Estimates from a network trained on simulations for materials that may not exist (not first-principles results):

| formula | symmetry | method | light transmittance τ_v of a 10 nm layer [%] |
|---|---|---|---|
| Sr₃Ga₄Te₂Au | #123 | ML-r2SCAN | 34 |